A fitted model's guesses (not first-principles results).

* YIn2(BO3)3 (space group P-3c1), temperature: 300: ML-DFT (r2SCAN) mean lattice thermal conductivity with one isotope of each element at 300 K by the Boltzmann equation in r2SCAN 8.1 W/(m K)
* Ca$_{2}$SnGeS$_{4}$ (space group P2$_{1}$): ML-DFT (r2SCAN) (remark: without LO-TO splitting) highest zone-center phonon 317 cm-1
* non-crystalline (Al$_{2}$O$_{3}$)$_{0.5}$(Ta$_{2}$O$_{5}$)$_{0.4}$(Y$_{2}$O$_{3}$)$_{0.1}$: ML-r2SCAN with HSE06's shift (remark: a learned potential made the glass; this method failed a lab check) estimated Tauc gap 4.97 eV
* Al$_{6}$TeO$_{12}$ (space group P-1), (101) surface: ML-DFT (r2SCAN) ionization potential 7.61 eV
* CuAsS (space group Pnma), (201) surface: ML-DFT (r2SCAN) work function 5.02 eV
* CaLu$_{7}$Ga$_{7}$O$_{22}$ (space group Pbca): ML-hybrid DFT (HSE06) electronic permittivity 3.61
* amorphous Zr63Sn23Nb14 oxide: ML-DFT (r2SCAN) (remark: a learned potential made the glass) static dielectric constant 21.0
* dinickel orthosilicate (space group R-3m): ML-r2SCAN+U (remark: without LO-TO splitting) highest zone-center phonon 890 cm-1
* Sr6Al3SnBiAu3 (space group C2/m), (10-1) surface: ML-r2SCAN+rVV10 work function 2.78 eV
* Ru$_{4}$ZnAl$_{5}$ (space group P4/mmm), (103) surface: ML-DFT (r2SCAN) work function 4.63 eV
* Zr$_{7}$O$_{11}$N$_{2}$ (space group P1), oxygen–zirconium anti-site defect pair, charge: 0: ML-DFT (r2SCAN) energy to exchange two nearby atoms 9.39 eV
* caesium manganese bromide (space group P6$_{3}$/mmc): ML-r2SCAN+U+rVV10 and HSE06 electronic permittivity 3.23
* crystalline AlTa in contact with amorphous alumina: ML-DFT (r2SCAN) (remark: a learned potential made the glass) unrelaxed work of separation 2.46 J/m²
* AgCd2AlS4 (space group I-4): ML-r2SCAN+rVV10 electron effective mass 0.219 m_e
* TiPt8 on AlGaN2(10-10): ML-r2SCAN with HSE06 band edges (remark: this method failed a lab check) electron barrier 2.00 eV
* thorium tritelluride (space group Cmcm): ML-r2SCAN+rVV10 shear modulus 21.5 GPa
* Ba$_{2}$BeZnS$_{4}$ (space group I-42m): ML-hybrid DFT (HSE06) electronic permittivity 5.00
* TiPt$_{8}$/Ga$_{2}$AsP(110) Schottky junction: ML-DFT (r2SCAN) interface energy 0.08 J/m²
* La0.5Y0.5InO3/SrSnO3 on PrScO3(001): an ML model of a dielectric-dependent hybrid+SOC (remark: this method failed a lab check) hole barrier from the first layer into the second 0.83 eV
* Zr$_{2}$Pd/α-Ga$_{2}$O$_{3}$(0001) Schottky junction: ML-r2SCAN with HSE06 band edges (remark: this method failed a lab check) electron barrier 0.00 eV
* Ba$_{4}$Y$_{12}$HfZr$_{3}$N$_{20}$ (space group P-1): ML-DFT (r2SCAN) formation energy -1.74 eV/atom
* Cr3Ni8Ru4W9 (space group P4/mmm): ML-DFT (r2SCAN) estimated band gap 0.00 eV
* Na$_{6}$Ca$_{3}$Sb$_{2}$O$_{11}$ (space group Pmma), 300 K: ML-DFT (r2SCAN) isotopically pure lattice thermal conductivity 4.1 W/(m K)
* zinc aluminum telluride (100) (I-4)/RbNdSe$_{2}$(10-14) (R-3m) interface: ML-r2SCAN+rVV10 (remark: this method failed a lab check) work of separation 0.18 J/m²
* interface of AlP$_{0.75}$As$_{0.25}$ with Sn$_{0.09375}$Ge$_{0.90625}$ (substrate: GaAs(110)): ML-HSE06+SOC (remark: this method failed a lab check) electron barrier from the first layer into the second 0.06 eV
* LaV3Ga2 (space group Pmmm): ML-DFT (r2SCAN) formation energy -0.28 eV/atom
* scandium antimonide/boron arsenide (001) Schottky junction: ML-DFT (r2SCAN) interface energy 0.60 J/m²
* Ba$_{3}$CaTe$_{2}$S$_{3}$ (space group P6$_{3}$/m), $\mathrm{Ca_{i}}$ migration, ion charge: 1, path: the easiest: ML-r2SCAN+rVV10 on a learned potential's paths migration barrier 0.64 eV
* Ca$_{3}$YSb$_{2}$ (space group Immm): ML-r2SCAN+rVV10 estimated band gap 0.00 eV
* Na3Sc2Se6U (space group P-1), neutral selenium-site vacancy, Se-rich conditions: ML-DFT (r2SCAN) formation energy 4.53 eV
* BiRuO$_{4}$ (space group R-3m): ML-DFT (r2SCAN) estimated band gap 0.39 eV
* solid solution of technetium in tantalum at a temperature of 650 K: ML-DFT (r2SCAN) free energy of segregation to grain boundaries -0.18 eV